Values estimated by a neural network for real and hypothetical materials:

Within ML-r2SCAN, the a-SiO₂/bismuth oxide/a-HfO₂ heterostructure (remark: a learned potential made the glass; this method failed a lab check; the HfO2 is largely crystalline) is found to have a threshold shift of -0.719 V.
amorphous SiO₂/HfO₂ with a mixed-oxide dipole layer (75% Gd, 25% Mg) was studied in ML-r2SCAN (remark: a learned potential made the glass; this method failed a lab check; the HfO2 is largely crystalline), where its threshold shift equals -0.439 V.
Within ML-r2SCAN, amorphous SiO₂/HfO₂ with a mixed-oxide dipole layer (50% Ba, 50% Gd) (remark: a learned potential made the glass; this method failed a lab check; the HfO2 is largely crystalline) is found to have a threshold shift of -0.970 V.
amorphous SiO₂/HfO₂ with a mixed-oxide dipole layer (50% La, 50% Lu) was studied in ML-r2SCAN (remark: a learned potential made the glass; this method failed a lab check; the HfO2 is largely crystalline), where its threshold shift equals -0.449 V.
amorphous SiO₂/HfO₂ with a mixed-oxide dipole layer (75% Ba, 25% Cs) was studied in ML-r2SCAN (remark: a learned potential made the glass; this method failed a lab check; the HfO2 is largely crystalline), where its threshold shift equals -1.566 V.
Within ML-r2SCAN, amorphous SiO2/HfO2 with an oxide layer of 75% In and 25% Sc (remark: a learned potential made the glass; this method failed a lab check; the HfO2 is largely crystalline) is found to have a threshold shift of -0.135 V.
Within ML-r2SCAN, the a-SiO₂/a-HfO₂ interface with La–V oxide interlayer (cation ratio 50:50, total cation dose 10.9×10¹⁴ cm⁻²) (remark: a learned potential made the glass; this method failed a lab check; the HfO2 is largely crystalline) is found to have a threshold shift of -0.386 V.
amorphous SiO₂/HfO₂ with a mixed-oxide dipole layer (75% Ti, 25% P) was studied in ML-r2SCAN (remark: a learned potential made the glass; this method failed a lab check; the HfO2 is largely crystalline), where its threshold shift equals -0.207 V.
amorphous SiO₂/HfO₂ with a mixed-oxide dipole layer (50% Ca, 50% Sn) was studied in ML-r2SCAN (remark: a learned potential made the glass; this method failed a lab check; the HfO2 is largely crystalline), where its threshold shift equals -0.467 V.
amorphous SiO₂/HfO₂ with a mixed-oxide dipole layer (50% Lu, 50% Pa) was studied in ML-r2SCAN (remark: a learned potential made the glass; this method failed a lab check; the HfO2 is largely crystalline), where its threshold shift equals -0.093 V.
Within ML-r2SCAN, amorphous SiO2/HfO2 with an oxide layer of 75% Al and 25% Pa (remark: a learned potential made the glass; this method failed a lab check; the HfO2 is largely crystalline) is found to have a threshold shift of 0.114 V.
amorphous SiO₂/HfO₂ with a mixed-oxide dipole layer (75% Eu, 25% Ra) was studied in ML-r2SCAN (remark: a learned potential made the glass; this method failed a lab check; the HfO2 is largely crystalline), where its threshold shift equals -0.658 V.
Within ML-r2SCAN, amorphous SiO₂/HfO₂ with a mixed-oxide dipole layer (50% P, 50% U) (remark: a learned potential made the glass; this method failed a lab check; the HfO2 is largely crystalline) is found to have a threshold shift of -0.452 V.
amorphous SiO₂/HfO₂ with a mixed-oxide dipole layer (75% Sn, 25% Sm) was studied in ML-r2SCAN (remark: a learned potential made the glass; this method failed a lab check; the HfO2 is largely crystalline), where its threshold shift equals -0.137 V.
amorphous SiO₂/HfO₂ with a mixed-oxide dipole layer (50% Ca, 50% Lu) was studied in ML-r2SCAN (remark: a learned potential made the glass; this method failed a lab check; the HfO2 is largely crystalline), where its threshold shift equals -0.593 V.
Within ML-r2SCAN, amorphous SiO₂/HfO₂ with a mixed-oxide dipole layer (75% Sr, 25% Be) (remark: a learned potential made the glass; this method failed a lab check; the HfO2 is largely crystalline) is found to have a threshold shift of -0.956 V.
Within ML-r2SCAN, amorphous SiO₂/HfO₂ with a mixed-oxide dipole layer (75% Nb, 25% Sc) (remark: a learned potential made the glass; this method failed a lab check; the HfO2 is largely crystalline) is found to have a threshold shift of -0.144 V.
Within ML-r2SCAN, amorphous SiO₂/HfO₂ with a mixed-oxide dipole layer (50% Lu, 50% La) (remark: a learned potential made the glass; this method failed a lab check; the HfO2 is largely crystalline) is found to have a threshold shift of -0.449 V.
amorphous SiO₂/HfO₂ with a mixed-oxide dipole layer (75% B, 25% Lu) was studied in ML-r2SCAN (remark: a learned potential made the glass; this method failed a lab check; the HfO2 is largely crystalline), where its threshold shift equals -0.185 V.
Within ML-r2SCAN, amorphous SiO₂/HfO₂ with a mixed-oxide dipole layer (50% La, 50% Pa) (remark: a learned potential made the glass; this method failed a lab check; the HfO2 is largely crystalline) is found to have a threshold shift of -0.347 V.
amorphous SiO₂/HfO₂ with a mixed-oxide dipole layer (75% Na, 25% Ge) was studied in ML-r2SCAN (remark: a learned potential made the glass; this method failed a lab check; the HfO2 is largely crystalline), where its threshold shift equals -1.225 V.
Within ML-r2SCAN, amorphous SiO2/HfO2 with an oxide layer of 75% Eu and 25% B (remark: a learned potential made the glass; this method failed a lab check; the HfO2 is largely crystalline) is found to have a threshold shift of -0.380 V.
amorphous SiO₂/HfO₂ with a mixed-oxide dipole layer (75% Ga, 25% Mo) was studied in ML-r2SCAN (remark: a learned potential made the glass; this method failed a lab check; the HfO2 is largely crystalline), where its threshold shift equals 0.092 V.
Within ML-r2SCAN, the a-SiO₂/samarium oxide/a-HfO₂ heterostructure (remark: a learned potential made the glass; this method failed a lab check; the HfO2 is largely crystalline) is found to have a threshold shift of -0.492 V.
Within ML-r2SCAN, amorphous SiO2/HfO2 with an oxide layer of 75% Y and 25% Ra (remark: a learned potential made the glass; this method failed a lab check; the HfO2 is largely crystalline) is found to have a threshold shift of -0.636 V.
amorphous SiO2/HfO2 with an oxide layer of 50% In and 50% Ga was studied in ML-r2SCAN (remark: a learned potential made the glass; this method failed a lab check; the HfO2 is largely crystalline), where its threshold shift equals -0.038 V.
Within ML-r2SCAN, amorphous SiO₂/HfO₂ with a mixed-oxide dipole layer (75% Ba, 25% U) (remark: a learned potential made the glass; this method failed a lab check; the HfO2 is largely crystalline) is found to have a threshold shift of -0.906 V.
amorphous SiO₂/HfO₂ with a mixed-oxide dipole layer (75% Pm, 25% Nb) was studied in ML-r2SCAN (remark: a learned potential made the glass; this method failed a lab check; the HfO2 is largely crystalline), where its threshold shift equals -0.404 V.
Within ML-r2SCAN, amorphous SiO₂/HfO₂ with a mixed-oxide dipole layer (75% Li, 25% Sc) (remark: a learned potential made the glass; this method failed a lab check; the HfO2 is largely crystalline) is found to have a threshold shift of -0.715 V.
amorphous SiO₂/HfO₂ with a mixed-oxide dipole layer (75% Ba, 25% Sc) was studied in ML-r2SCAN (remark: a learned potential made the glass; this method failed a lab check; the HfO2 is largely crystalline), where its threshold shift equals -1.135 V.
amorphous SiO₂/HfO₂ with a mixed-oxide dipole layer (75% C, 25% Ba) was studied in ML-r2SCAN (remark: a learned potential made the glass; this method failed a lab check; the HfO2 is largely crystalline), where its threshold shift equals -0.971 V.
Within ML-r2SCAN, amorphous SiO₂/HfO₂ with a mixed-oxide dipole layer (50% Ce, 50% La) (remark: a learned potential made the glass; this method failed a lab check; the HfO2 is largely crystalline) is found to have a threshold shift of -0.541 V.